Within ML-r2SCAN+rVV10, LiF (100) (Fm3̄m) deposited on HfO₂ (111) (Fm3̄m) (remark: this method failed a lab check) is found to have a work of separation of 0.5 J/m².
Within ML-r2SCAN+rVV10, LuRh₂ (110) (Fd3̄m) deposited on MgCN₂ (011̄2) (R3̄m) (remark: this method failed a lab check) is found to have a work of separation of 1.2 J/m².